Output of a DFT surrogate for known or invented materials (not calculations):

Compound, Symmetry, Functional, Remark, Result
BaCO3, Pmmn, ML-r²SCAN, -, mean longitudinal polar phonon 38 meV
Y4IrMg3, Pmm2, ML-r²SCAN, -, resistivity times mean free path 22 ×10⁻¹⁶ Ω m²
ScGa3H7C7N5, Pm, ML-r²SCAN, -, largest longitudinal d 6 pC/N
Pm-3m KMgF3(110) on P63/mmc MoS2(0001), -, ML-r²SCAN+rVV10, -, shortest distance across 2.9 Å
silver tin gallium sulfide Ag3Sn3Ga2S8, P1, ML-r²SCAN, -, birefringence 0.21
intermetallic ZrTa2Co9, R-3m, ML-r²SCAN, -, elastic constant (C12) 168 GPa
Ba6In3P3I2Cl4, P-3m1, ML-r²SCAN+rVV10, -, hole mass (in the ab plane) 0.7 m_e
La6Te5, C2/m, ML-r²SCAN+rVV10, -, elastic constant (C66) 26 GPa
amorphous Co85B9La6 oxide, -, ML-r²SCAN with HSE06's shift, a learned potential made the glass; this method failed a lab check, refractive index at 633 nm 2.04
titanium tantalum nitride Ti4TaN5, I4/m, ML-r²SCAN, -, vibrational free energy (298 K) 47 meV/atom
intermetallic BaSr5Ag, Cmmm, ML-r²SCAN, -, bulk over shear modulus 1.8
yttrium chromium phosphide YCr5P3, Pmmm, ML-r²SCAN, -, longitudinal sound speed 6.2 km/s